Machine-learning estimates, not calculations

formula & method & remark & W$_{sep}$ [J m-2] \\
\hline
orthorhombic AgCuS(010) grown on cubic CaS(100) & estimated r2SCAN+rVV10 & - & 0.4 \\
orthorhombic W$_{2}$C(010) grown on rhombohedral SmSI(0001) & estimated r2SCAN+rVV10 & this method failed a lab check: work of separation & 0.9 \\
orthorhombic PtO$_{2}$(010) grown on trigonal CaI$_{2}$(0001) & estimated r2SCAN+rVV10 & - & 0.3 \\
tetragonal Ba$_{2}$CaWO$_{6}$(110) grown on tetragonal BaZrN$_{2}$(001) & estimated r2SCAN+rVV10 & - & 2.4 \\
film of Mg(0001) on NaTaO$_{3}$(001) & estimated r2SCAN+rVV10 & this method failed a lab check: a work of adhesion's change between two substrates & 0.8 \\
film of Hf(0001) on V-ended VB$_{2}$(0001) & estimated r2SCAN+rVV10 & this method has passed no lab check, and failed one on pairs that react & 4.7 \\
Pm-3n V3Sb(100) on R-3c LaCuO3(01-12) & estimated r2SCAN+rVV10 & - & 6.4 \\
tetragonal Ni$_{3}$P(100) grown on orthorhombic ScSi(111) & estimated r2SCAN+rVV10 & - & 3 \\
Cmcm Pd3S(111) on P4/mmm TaRu(110) & estimated r2SCAN+rVV10 & - & 4.3 \\
hexagonal PtSb(10-10) grown on lorándite TlAsS$_{2}$(001) & estimated r2SCAN+rVV10 & this method failed a lab check: work of separation & 0.4 \\
monoclinic Sr$_{2}$Ru$_{3}$O$_{10}$(100) grown on WC-type MoP(10-11) & estimated r2SCAN+rVV10 & - & 2.1 \\
hexagonal NiSb(0001) grown on rhombohedral Ni$_{3}$S$_{2}$(10-11) & estimated r2SCAN+rVV10 & - & 2.4 \\